CuBH6 [P63/mmc], at 300 K
functional: ML-r2SCAN
κL (isotopically pure): 4 W/m·K

Cd2 Ga1 In6 P7 Sb4 Sn2 [Cm], temperature: 300
functional: ML-r²SCAN+rVV10
lattice contribution to the thermal conductivity at 300 K (directional average, single isotope per element, r2SCAN + BTE): 7 W/m·K

As1 Ga2 Hg4 S10 Zn2 [P21/m]
functional: ML-r2SCAN
lattice contribution to the thermal conductivity at 300 K (directional average, single isotope per element, r2SCAN + BTE): 0.8 W/m·K

As3 Ge1 S3 Se3 W2 [P-6], temperature: 300
functional: ML-r²SCAN+rVV10
lattice contribution to the thermal conductivity at 300 K (directional average, single isotope per element, r2SCAN + BTE): 16 W/m·K

Cd1 In1 P1 S1 [R3m], at 300 K
functional: ML-r²SCAN+rVV10
κL (isotopically pure): 18 W/m·K

KFeTe2 [C2/c], at 300 K
functional: ML-r²SCAN+rVV10
κL (isotopically pure): 0.9 W/m·K

LiZn2AlTe4 [I-42m], at 300 K
functional: ML-r2SCAN
κL (isotopically pure): 10 W/m·K

H4 S5 Sr3 [C2]
functional: ML-r2SCAN
lattice contribution to the thermal conductivity at 300 K (directional average, single isotope per element, r2SCAN + BTE): 1.0 W/m·K

O6 Ra1 Rb1 W1 Y1 [F-43m], temperature: 300
functional: ML-r2SCAN
lattice contribution to the thermal conductivity at 300 K (directional average, single isotope per element, r2SCAN + BTE): 5 W/m·K

Al1 Be2 Li1 Te4 [Pc], temperature: 300
functional: ML-r2SCAN
lattice contribution to the thermal conductivity at 300 K (directional average, single isotope per element, r2SCAN + BTE): 14 W/m·K

O18 Sb2 Sr12 Ta1 [R-3c], at 300 K
functional: ML-r²SCAN+U
κL (isotopically pure): 1.8 W/m·K

Cl8 Cs4 K3 Na1 [R-3m], at 300 K
functional: ML-r²SCAN+rVV10
κL (isotopically pure): 0.8 W/m·K